Surrogate-model predictions

the body-centered cubic Ta(100)/CsCl-type TbMg(111) interface was studied in ML-estimated r²SCAN+rVV10, where its ideal work of separation (W_sep) equals 2.63 J/m2. Pm-3m Ni3Si(111) on P63mc AlN(11-20) was studied in ML-estimated r²SCAN+rVV10 (remark: this method failed a lab check: work of separation), where its ideal work of separation (W_sep) equals 2.11 J/m2. Ga(010) on IrO₂(101) was studied in ML-estimated r²SCAN+rVV10 (remark: this method has passed no lab check, and failed one on pairs that react), where its separation work equals 3.17 J/m2. the fcc Cu(110)/CrB-type NiB(010) interface was studied in ML-estimated r²SCAN+rVV10, where its ideal work of separation (W_sep) equals 2.92 J/m2. Within ML-estimated r²SCAN+rVV10, the hexagonal Nb₂AlC(0001)/TiSi₂(001) [Fddd] interface is found to have an ideal work of separation (W_sep) of 4.67 J/m2. the cubic PrH₂(111)/orthorhombic ZrTe₅(010) interface was studied in ML-estimated r²SCAN+rVV10, where its ideal work of separation (W_sep) equals 1.04 J/m2. the orthorhombic Hf₃AlN(001)/bct In(001) interface was studied in ML-estimated r²SCAN+rVV10, where its ideal work of separation (W_sep) equals 2.17 J/m2. Within ML-estimated r²SCAN+rVV10, the SiC(110) [F-43m]/orthorhombic GeS(100) interface is found to have an ideal work of separation (W_sep) of 1.95 J/m2. I4/mcm Zr2Ni(110) on Im-3m K(110) was studied in ML-estimated r²SCAN+rVV10, where its ideal work of separation (W_sep) equals 0.93 J/m2. Within ML-estimated r²SCAN+rVV10, P-3m1 Ta2C(01-11) on I-42d MgSiAs2(100) (remark: this method failed a lab check: work of separation) is found to have an ideal work of separation (W_sep) of 2.42 J/m2. Within ML-estimated r²SCAN+rVV10, CuZn(110) on WO3(001) (monoclinic tungsten trioxide structure) (remark: this method failed a lab check: a work of adhesion's change between two substrates) is found to have a separation work of 0.76 J/m2. the tetragonal Cu₂ZnGeS₄(110)/orthorhombic Y₃TaO₇(100) interface was studied in ML-estimated r²SCAN+rVV10, where its ideal work of separation (W_sep) equals 0.82 J/m2. the hexagonal MoP(10-10)/face-centered cubic Rh(100) interface was studied in ML-estimated r²SCAN+rVV10, where its ideal work of separation (W_sep) equals 4.77 J/m2. C2/m Ga2O3(100) on F-43m InSb(100) was studied in ML-estimated r²SCAN+rVV10, where its ideal work of separation (W_sep) equals 0.41 J/m2. P6/mmm LaGa2(0001) on R-3m Ba3V2O8(0001) was studied in ML-estimated r²SCAN+rVV10 (remark: this method failed a lab check: work of separation), where its ideal work of separation (W_sep) equals 0.64 J/m2. the cubic CoSi₂(110)/rhombohedral Y₂C(10-14) interface was studied in ML-estimated r²SCAN+rVV10, where its ideal work of separation (W_sep) equals 2.72 J/m2. the tetragonal GeO₂(110)/emplectite BiCuS₂(001) interface was studied in ML-estimated r²SCAN+rVV10, where its ideal work of separation (W_sep) equals 0.71 J/m2. Within ML-estimated r²SCAN+rVV10, I4/mcm TiSb2(101) on F-43m ScAuSn(110) (remark: this method failed a lab check: work of separation) is found to have an ideal work of separation (W_sep) of 1.9 J/m2. Within ML-estimated r²SCAN+rVV10, the body-centered cubic V(100)/cubic BaS(100) interface (remark: this method failed a lab check: work of separation) is found to have an ideal work of separation (W_sep) of 1.08 J/m2. Within ML-estimated r²SCAN+rVV10, the trigonal Ti₃O(0001)/cubic ScS(100) interface is found to have an ideal work of separation (W_sep) of 2.35 J/m2. the stannite-type Cu₂CdGeTe₄(001)/tetragonal ZnSnAs₂(100) interface was studied in ML-estimated r²SCAN+rVV10, where its ideal work of separation (W_sep) equals 1.24 J/m2. the fcc Cu(100)/InSe(0001) [P6₃/mmc] interface was studied in ML-estimated r²SCAN+rVV10 (remark: this method failed a lab check: work of separation), where its ideal work of separation (W_sep) equals 0.77 J/m2. the trigonal Er₂O₂Se(01-11)/cubic BeSe(110) interface was studied in ML-estimated r²SCAN+rVV10, where its ideal work of separation (W_sep) equals 0.77 J/m2. Within ML-estimated r²SCAN+rVV10, P21/m Pt6Si5(001) on Fm-3m LaS(100) is found to have an ideal work of separation (W_sep) of 2.25 J/m2.